ML-r2SCAN+rVV10 gives amorphous Ge35Se65 (remark: a learned potential made the glass) a formation energy of -0.2 eV atom⁻¹. ML-r2SCAN+rVV10 with HSE06 band edges gives the zircon-type HfSiO4(110)/tetragonal InGaSb2(100) [zincblende (110)] heterointerface, lattice match 2 a valence band offset E_v(film) − E_v(substrate) of -4.7 eV. ML-GW (G₀W₀@r2SCAN) gives Ag1 F18 K1 Nb6 Sr1 (No. 146) an estimated band gap of 3.0 eV. ML-r2SCAN+rVV10 predicts that the 1L WSSe (Se side down)/RhTe2 interface has an unrelaxed work of separation W_sep of 0.3 J/m². ML-r2SCAN+rVV10 predicts that the (100) surface of K3BrCl2 (Immm) has a valence band maximum below the vacuum level of 6.2 eV. ML-r2SCAN+rVV10 gives cubic Ca3SnO(110) with a tetragonal Zr9S2(101) overlayer (remark: this method failed a lab check) an interface separation energy of 1.6 J/m². ML-DFT-r2SCAN predicts that Ga4 N5 Y1 (No. 160) has an E_form of -0.8 eV atom⁻¹. ML-DFT-r2SCAN gives amorphous bismuth titanium oxide (Bi0.66Ti0.34O1.67) (remark: a learned potential made the glass) a static relative permittivity of 29. ML-DFT-r2SCAN gives Ba2 Mn2 Pd10 Sn3 (No. 129) an intraband plasma frequency of 3.0 eV. ML-r2SCAN with HSE06's shift gives Ge12Te58Se30 glass (remark: a learned potential made the glass; this method failed a lab check) an estimated Tauc gap energy E_T of 0.8 eV. ML-DFT-r2SCAN gives C1 Co10 Ge3 Nb6 Sc2 Sn1 (No. 123) an intraband plasma frequency of 2.1 eV. ML-r2SCAN+rVV10 with HSE06 band edges predicts that the cubic Rb2O(110)/orthorhombic Ca3SiO(001) heterointerface has a valence band offset E_v(film) − E_v(substrate) of -2.6 eV. ML-DFT-r2SCAN gives Si75B17Se8 glass (2.176 g/cm3) (remark: a learned potential made the glass) a static relative permittivity of 17. ML-DFT-HSE06 gives the (100) face of F7 Tl4 W1 (No. 12) (from the bulk band edges) a valence band maximum below the vacuum level of 4.4 eV. ML-DFT-r2SCAN predicts that Au1 Ba6 Zr5 (No. 65) has a bulk modulus B of 23 GPa. ML-DFT-r2SCAN predicts that Dy12Al7 (P-3) (remark: 4f levels left out) has an estimated band gap of 0.0 eV. ML-DFT-HSE06 gives Ge9Sb28Te20Se43 glass (remark: a learned potential made the glass) an estimated bandgap energy with band tails omitted of 1.7 eV. ML-HSE06+SOC predicts that the interface of Al0.71875Si0.28125 with Ge0.96875Si0.03125, strained to Si0.25Ge0.75 (001) (remark: this method failed a lab check) has a conduction band offset E_c(second layer) − E_c(first layer) of 0.5 eV. ML-DFT-HSE06 predicts that a F monovacancy in Al2 F12 Mg3 (No. 58) (remark: further charges may be stable) has an ε(+1/0) − E_v of 7.4 eV. ML-r2SCAN+rVV10 predicts that the (11-1) face of ordered Cd2In0.5Ga0.5AsS2 (No. 8) has a valence band maximum below the vacuum level of 5.7 eV. ML-r2SCAN+rVV10 with HSE06 band edges predicts that substitutional Br on the Se site in Bi2 Se3 (No. 12) (remark: further charges may be stable) has an ε(+1/0) − E_v of 0.8 eV. ML-DFT-r2SCAN predicts that InB5O8(OH)2 (C2) has a CBM effective mass of 0.7 m_e. ML-r2SCAN+rVV10 gives the (021) face of Al1 In1 O5 Sn1 (No. 9) a valence band maximum below the vacuum level of 6.7 eV. ML-DFT-HSE06 predicts that the (011) face of Br3 Ca1 K1 (No. 62) (from the bulk band edges) has a valence band maximum below the vacuum level of 7.5 eV. ML-DFT-r2SCAN gives amorphous W40B43N17 (remark: a learned potential made the glass) a formation energy of 0.0 eV atom⁻¹. ML-rev-vdW-DF2 gives Ba1 F6 Sn1 (No. 148) an estimated band gap of 5.5 eV. ML-r2SCAN+rVV10 predicts that K2PbThS4 (P2/m) has a CBM effective mass of 1.0 m_e. an ML model of the study of adsorption in HSE06+D4 (starting from r2SCAN's structures) gives the (311) face of Ag1 Ni4 Sn1 (No. 216) a CO adsorption energy (HSE06+D4) of -2.4 eV. ML-DFT-r2SCAN predicts that the (115) surface of Ca2Pd4Ga5 (Fmmm) has a vacuum work function of 3.9 eV. an ML model of a learned potential predicts that (SiO2)0.693(Al2O3)0.229(Sc2O3)0.078 glass has a mass density of 2.5 g/cm³. ML-DFT-r2SCAN predicts that the (10-12) surface of BaPtZn (P-6m2) has a vacuum work function of 2.8 eV. ML-r2SCAN+rVV10 gives the (001) face of B2 I1 La1 Se4 (No. 2) a valence band maximum below the vacuum level of 6.3 eV.